Properties predicted by machine learning for materials that may not exist

We ran ML-r²SCAN+rVV10 on melt-quenched amorphous Al$_{17.8}$Si$_{11.9}$Sr$_{9.9}$O$_{60.4}$ (remark: a learned potential made the glass) and found that its Young's modulus is 79 GPa.